Surrogate-model predictions

Calculations on a defect pair of the Si vacancy and N in an interstitial position in alpha-quartz SiO2 (P3221) with ML-HSE06 (remark: shallow levels aren't counted) yield an E(1+/0) - E_VBM of 2.67 eV.

With surrogate HSE06, we obtain for a defect pair of a Ca-for-In substitution and a N-for-O substitution in bixbyite In2O3 a pairing energy for neutral pair from neutral constituents (positive if bound) of 1.44 eV.

With estimated HSE06, we obtain for a defect pair of the N vacancy and Be in an interstitial position in wurtzite GaN a pairing energy for neutral pair from neutral constituents (positive if bound) of 2.69 eV.

Calculations on Cu on Al's site next to N on O's site in theta-Al2O3 (C2/m) with ML-estimated HSE06 yield a pairing energy for Cu_Al^1- + N_O^1- ⇌ (Cu_Al-N_O)^2- (positive if bound) of -0.18 eV.

Calculations on C on La's site next to a vacancy of O in rhombohedral LaAlO3 (R-3c) with surrogate HSE06 (remark: shallow levels aren't counted) yield an E(3−/4−) - E_VBM of 4.96 eV.

With ML-HSE06, we obtain for a defect pair of a Ca-for-Hf substitution and a Ca-for-Hf substitution in baddeleyite-type HfO2 (remark: shallow levels aren't counted) an E(1−/2−) - E_VBM of 1.1 eV.

With surrogate HSE06, we obtain for a defect pair of a Hf-for-Ga substitution and vanadium in an interstitial position in zincblende GaAs a pairing energy for p-type limit, EF = Ev (positive if bound) of -0.44 eV.

Calculations on Li on Ga's site next to N on P's site in zinc-blende GaP (F-43m) with ML-HSE06 (remark: shallow levels aren't counted) yield an E_CBM - E(1−/2−) of 1.67 eV.

Calculations on a defect pair of an Ag-for-C substitution and a N-for-C substitution in 4H-SiC with estimated HSE06 yield a pairing energy for Ag_C^1+ + N_C^1+ ⇌ (Ag_C-N_C)^2+ (positive if bound) of 0.14 eV.

Calculations on a defect pair of a Be-for-Zr substitution and Cu in an interstitial position in monoclinic HfZrO4 (Pc) (ordered mixed crystal) with ML-predicted HSE06 (remark: shallow levels aren't counted) yield a donor ionization energy (1+/0) of 4.38 eV.

Calculations on diffusion of Zn-site Be via Zn vacancies in zincblende ZnS (-2 charge state) with estimated r2SCAN yield a migration barrier of 1.57 eV.

With estimated HSE06, we obtain for a defect pair of a P-for-Ga substitution and a P-for-Ga substitution in β-Ga2O3 a pairing energy for P_Ga^2+ + P_Ga^2+ ⇌ (P_Ga-P_Ga)^4+ (positive if bound) of -0.93 eV.

Calculations on S on C's site next to Se on C's site in C (Fd-3m) with estimated HSE06 (remark: shallow levels aren't counted) yield an E(1+/0) - E_VBM of 2.83 eV.

With estimated HSE06, we obtain for a defect pair of a La-for-Hf substitution and the O vacancy in zircon-type HfSiO4 (remark: shallow levels aren't counted) an E(2+/1+) - E_VBM of 0 eV.

Calculations on Sn on Mo's site next to Zr on Mo's site in 2H-MoS2 (P63/mmc) with ML-predicted HSE06 (remark: shallow levels aren't counted) yield an E(2−/3−) - E_VBM of 0.97 eV.

Calculations on a defect pair of a S-for-O substitution and a Si-for-Zr substitution in monoclinic ZrO2 (P21/c) with estimated HSE06 yield a pairing energy for S_O^0 + Si_Zr^2- ⇌ (S_O-Si_Zr)^2- (positive if bound) of 0.83 eV.